Values estimated by a neural network (not first-principles results):

1. AgCTeO3F3 [R-3]: ML-HSE06 predicted band gap with spin-orbit coupling 4.0 eV
2. Mg2Au6Ca [P42/mnm]: ML-r²SCAN interband ε2 (1.5 eV) 23
3. GaAl2Ge [Ibam]: ML-GGA-PBEsol density 4.5 g/cm³
4. Ba-La-Y-In compound BaLa3Y3In2 [P63/mmc]: ML-r²SCAN elastic constant (C13) 19 GPa
5. cesium gallium oxide CsGaO2 [C2/c]: ML-r2SCAN+rVV10 highest phonon frequency 768 cm-1
6. actinium vanadium iridium oxide AcV3IrO10 [Pmmm]: ML-r2SCAN+rVV10 density 6.1 g/cm³
7. lanthanum zinc selenide LaZn3Se2 [C2/m]: ML-r²SCAN cohesive energy 3.1 eV/atom
8. Ta2FeZn8 [P4/mmm]: ML-r²SCAN (remark: probably metallic, and in good metals electrons carry most of the heat) minimum lattice thermal conductivity 0.9 W/(m K)
9. lanthanum palladium selenide La5Pd6Se6 [Im-3m]: ML-r²SCAN interband ε2 (1 eV) 6
10. Fe4B6O13 [Cc]: ML-r2SCAN+U hole density of states mass 21 m_e
11. Ba2MgIn [Cmcm]: ML-r²SCAN mean interband ε2 from 800 to 2500 nm 28
12. Ca5(TaO4)3Br [P63/m]: ML-r²SCAN widest phonon gap 137 cm-1